These calculated values have been blurred a little, so none is exact.

In the case of Fm-3m TiN(100) on C2/m MgV2O6(201) (remark: this method failed a lab check: work of separation), the ideal work of separation from approximate r²SCAN+rVV10 is about 1.50 J/m2.
The entry for Ni2In3(10-10)/Rb2Te(111) (remark: this method failed a lab check: work of separation) records the approximate r²SCAN+rVV10 ideal work of separation as about 0.1 J/m2.
Result for P6/mmm ScB2(11-20) on Fm-3m YP(100), approximate r²SCAN+rVV10 level, ideal work of separation: about 1.88 J/m2.
Using approximate r²SCAN+rVV10, we find that the ideal work of separation for Ni(001) on a PbWO4(101) substrate (remark: this method failed a lab check: a work of adhesion's change between two substrates) is 0.79 J/m2.
Based on approximate r²SCAN+rVV10, the ideal work of separation for Cmc21 WP2(111) on Pnma Sb2S3(100) (remark: this method failed a lab check: work of separation) is estimated at 0.89 J/m2.
